Machine-learning estimates, not calculations

CuAu-I ordered InGaAs2 (space group P-4m2), Mg on In's site next to Mg on In's site, an ordered alloy by ML-predicted HSE06 → pairing energy for (Mg_In–Mg_In) (q = -2) from Mg_In (q = -1) + Mg_In (q = -1) (energy cost of separating the pair) -0.3 eV
AlN (aluminium nitride), Al_N-Se_N by ML-estimated HSE06 → pairing energy for (Al_N–Se_N) (q = +2) from Al_N (q = +1) + Se_N (q = +1) (energy cost of separating the pair) 0.11 eV
MgO (space group Fm-3m), C on O's site next to interstitial H by ML-predicted HSE06 → pairing energy for (C_O–H_i) (q = +1) from C_O (q = 0) + H_i (q = +1) (energy cost of separating the pair) 1.44 eV
alpha-SnO (space group P4/nmm), Fe on Sn's site next to N on O's site by ML-estimated HSE06 (remark: shallow levels aren't counted) → trap level Et − Ev (+/0) 0.13 eV
monoclinic hafnium(IV) oxide (space group P2_1/c), As_O-H_i by ML-estimated HSE06 (remark: shallow levels aren't counted) → trap level Et − Ev (4+/2+) 1.76 eV
GaAs (space group F-43m), Y migration by the interstitial mechanism, zinc-blende, charge +3 by ML-estimated r2SCAN → migration barrier 1.62 eV
Si (space group Fd-3m), Y migration by the vacancy mechanism, diamond-cubic, on Si's site, paired with a vacancy of Si, charge +1 by ML-r2SCAN → migration barrier 2.32 eV
wurtzite ZnO (space group P63mc), Cl on O's site next to interstitial Zn by ML-HSE06 → pairing energy for (Cl_O–Zn_i) (q = +1) from Cl_O (q = +1) + Zn_i (q = +2) + 2 e⁻ (energy cost of separating the pair) -0.62 eV
cubic diamond (carbon), Bi_C-Ge_C by estimated HSE06 → pairing energy for (Bi_C–Ge_C) (q = -1) from Bi_C (q = -1) + Ge_C (q = 0) (energy cost of separating the pair) -1.34 eV
theta-Al2O3 (space group C2/m), Mn on Al's site next to Sb on Al's site by surrogate HSE06 → pairing energy for (Mn_Al–Sb_Al) (q = -1) from Mn_Al (q = -1) + Sb_Al (q = 0) (energy cost of separating the pair) 0.18 eV
monoclinic zirconium(IV) oxide, Ga_Zr-C_i by ML-predicted HSE06 (remark: shallow levels aren't counted) → trap level Et − Ev (+/0) 3.09 eV
h-boron nitride (space group P6_3/mmc), Cl_i-Co_i by surrogate HSE06 (remark: shallow levels aren't counted) → acceptor ionization energy (0/-) 5.48 eV
GaN (gallium mononitride), Al_Ga-Y_Ga by ML-HSE06 → pairing energy for (Al_Ga–Y_Ga) (q = 0) from Al_Ga (q = 0) + Y_Ga (q = 0) (energy cost of separating the pair) 0.03 eV
zinc-blende SiGe (space group F-43m), O_Si-Fe_i, alloy in an ordered configuration by surrogate HSE06 → pairing energy for (O_Si–Fe_i) (q = +1) from O_Si (q = 0) + Fe_i (q = +1) (energy cost of separating the pair) 0.84 eV
zinc-blende AlAs (space group F-43m), F on As's site next to Te on As's site by ML-HSE06 → pairing energy for (F_As–Te_As) (q = +3) from F_As (q = +2) + Te_As (q = +1) (energy cost of separating the pair) -0.41 eV
rhombohedral LaAlO3 (space group R-3c), Ca on La's site next to Cu on La's site by estimated HSE06 (remark: shallow levels aren't counted) → trap level Et − Ev (+/0) 0.42 eV
rutile germanium(IV) oxide, F_O-K_i by ML-estimated HSE06 (remark: shallow levels aren't counted) → trap level Et − Ev (2+/0) 3.64 eV
4H-carborundum, Li_i-Na_i by ML-estimated HSE06 (remark: shallow levels aren't counted) → trap depth Ec − Et (2+/0) 0.66 eV
HfZrO4 (hafnium zirconate) (space group Pc), Ca_Zr-Re_Hf, alloy in an ordered configuration by surrogate HSE06 → pairing energy for (Ca_Zr–Re_Hf) (q = 0) from Ca_Zr (q = -2) + Re_Hf (q = +2) (energy cost of separating the pair) 0.88 eV
beta-Si3N4 (space group P63/m), Ag on Si's site next to Al on Si's site by ML-HSE06 → pairing energy for (Ag_Si–Al_Si) (q = 0) from Ag_Si (q = 0) + Al_Si (q = 0) (energy cost of separating the pair) 0.51 eV
β-gallium sesquioxide, vacancy-mediated niobium diffusion on the gallium sublattice, q=-1 by ML-predicted HSE06 → migration barrier 2.73 eV
InGaZnO4 (indium gallium zinc oxide) (space group P2/m), La_Ga-Na_In, alloy in an ordered configuration by ML-estimated HSE06 → pairing energy for Fermi level at the valence band maximum (energy cost of separating the pair) 0.53 eV
rhombohedral yttrium oxide fluoride, interstitial calcium (Ca_i) diffusion, q=+2 by estimated r2SCAN → migration barrier 1.72 eV
bixbyite In2O3 (space group Ia-3), C on O's site next to Cl on O's site by ML-predicted HSE06 (remark: shallow levels aren't counted) → trap level Et − Ev (7+/5+) 1 eV
zinc-blende ZnSe (space group F-43m), Cl on Se's site next to Mg on Zn's site by ML-predicted HSE06 → pairing energy for neutral defects (energy cost of separating the pair) 0.25 eV
GaP (gallium monophosphide), interstitial palladium (Pd_i) diffusion, q=0 by ML-r2SCAN → migration barrier 0.44 eV
cubic scandium sesquioxide, Br_O-Cl_O by ML-predicted HSE06 (remark: shallow levels aren't counted) → trap level Et − Ev (3+/2+) 0.28 eV
TiO2 (space group I41/amd), Zn migration by the vacancy mechanism, anatase, on Ti's site, paired with a vacancy of Ti, charge -6 by ML-estimated r2SCAN → migration barrier 2.08 eV
molybdenite (moly disulfide) (space group P6_3/mmc), La_Mo-W_Mo by estimated HSE06 (remark: shallow levels aren't counted) → trap depth Ec − Et (0/-) 1.15 eV
hexagonal lanthanum sesquioxide, I_O-F_i by estimated HSE06 → pairing energy for (I_O–F_i) (q = +3) from I_O (q = +3) + F_i (q = 0) (energy cost of separating the pair) 1.09 eV
ZnTe (zinc telluride), Cl_Te-Cu_i by estimated HSE06 → pairing energy for Fermi level at the conduction band minimum (energy cost of separating the pair) 0.33 eV
ceria (CeO2) (space group Fm-3m), Ga on O's site next to a vacancy of Ce by ML-predicted HSE06 → pairing energy for neutral defects (energy cost of separating the pair) 7.24 eV